AgInSe2 [P1] by ML-r2SCAN => shear modulus 12.9 GPa
ZnNiBa2As2F2 [P-4m2, tetragonal] by ML-HSE06 => predicted energy gap 0.00 eV
K2Na2SnP2S8 [P-42m] by ML-r2SCAN => predicted energy gap 2.42 eV
Al2K3Sb3 [Cmcm, orthorhombic], interstitial Sb diffusion, path: the easiest by ML-HSE06 on a learned potential's paths => activation energy for migration 0.48 eV